Machine-learning estimates for real and hypothetical materials

Li2IBr·2H2O [Pmm2, no. 25] by ML-r2SCAN+rVV10 → hole eff. mass 1.8 m_e
BiCrFeO6 [P42nm, no. 102] by ML-r2SCAN+U → hole eff. mass 3 m_e